# Properties predicted by machine learning for materials that may not exist (not calculations)

At the ML-r²SCAN level, the (102) face of BaCa8Ga2Ag3 (space group P4/mmm) shows a surface energy of 0.6 J/m2.
At the ML-r²SCAN level, Ti3NbN2 (space group Cmcm) (remark: without LO-TO splitting) shows a highest zone-center phonon of 656 cm-1.
At the ML-r2SCAN+rVV10 level, Li5In2SbTe4S11 (space group R3) shows a predicted band gap of 1.4 eV.
According to ML-BEEF-vdW, on RPBE's structures, the (11-22) face of Hf5Ge3N (space group P63/mcm) has an adsorption energy of H by BEEF-vdW of -1.0 eV.
At the ML-r²SCAN level, SnO (space group Cmce) shows a static dielectric constant of 16.
At the ML-r²SCAN level, Li2MnZr3N6 (space group P2/m) shows a bulk modulus of 172 GPa.
At the ML-r2SCAN+U level, Li2CoPO4 (space group Pmn21) shows an electron effective mass of 17 m_e.
According to ML-r2SCAN+rVV10, a film of Te2SO7(010) [Pmn21] on LiNbO2(0001) [P63/mmc] (remark: this method failed a lab check) has a work of separation of 0.7 J/m².
According to ML-r²SCAN, a neutral vacancy on the Te sublattice in TiV3Cr2Te8 (space group P-1) (Te-rich) has a formation energy of 2.7 eV.
According to an ML model of a learned potential, a-SiScOxNy (Si:Sc = 88:12, O:N = 77:23) has a density of 2.6 g/cm³.
At the ML-r²SCAN level, a-TaSiOxNy (Ta:Si = 71:29, O:N = 50:50) (remark: a learned potential made the glass) shows a static dielectric constant of 19.
At the ML-r2SCAN+rVV10 level, a-Nb0.46Si0.28Hf0.26O2.23 (remark: a learned potential made the glass) shows a formation energy of -3.1 eV/atom.
At the ML-r2SCAN+rVV10 level, K3Ti2S11 (space group C2/c) shows a hole mass of 5 m_e.
According to ML-r²SCAN, the Be–Te exchange defect in ordered BeTe0.6S0.4 (space group I-4m2) (charge: 0) has an energy to exchange two nearby atoms of 8.0 eV.
At the ML model of a learned potential level, a-YTaGeOxNy (Y:Ta:Ge = 43:32:25, O:N = 88:12) shows a density of 5.8 g/cm³.
According to ML-r²SCAN, the (100) face of Fe2NiPd (space group Pmma) has a surface energy of 2.0 J/m2.